Approximate values from a learned model for possibly hypothetical materials (not calculations):

Formula & Symmetry & Method & Plasma frequency [eV] \\
\hline
YCo₄Ga & No. 191 & ML-r2SCAN meta-GGA & 4.2 \\
La₂Mn₃Cu₉Sb₇ & No. 174 & ML-r2SCAN meta-GGA & 1.3 \\